These notes report only estimates from a machine-learned model of what the named methods would give, not calculations or measurements. Some random noise has been added.

Evaluating the pairing energy for neutral pair from neutral constituents (energy cost of separating the pair) for the (N_{i} + Br_{O}) complex in tetragonal strontium titanium oxide (I4/mcm) with ML-HSE06 hybrid DFT gives about 2.7 eV.
According to ML-HSE06 hybrid DFT, the defect-pair binding energy for a pair of adjacent defects in MoS₂ monolayer comprising a single nickel adatom and a single bismuth atom replacing Mo (remark: all defects neutral) equals 2.25 eV.
We consider P on As's site next to interstitial Cu in cubic BAs (F-43m), for which the ML-HSE06 hybrid DFT binding energy (positive if they attract) (between neutral defects) is 0.94 eV.
For reference, the ML-HSE06 hybrid DFT association energy (energy released on pairing, with all species neutral) for the nearest-neighbour pair of the phosphorus-on-S substitution and an added tantalum atom on top of the layer in WS₂ monolayer is 2.38 eV.
Using ML-HSE06 hybrid DFT, we find that the binding energy (positive if they attract) (between neutral defects) for the complex formed by an interstitial oxygen atom and an interstitial tantalum atom in CuAu-I ordered InGaAs2 (an ordered alloy) is about 1.9 eV.
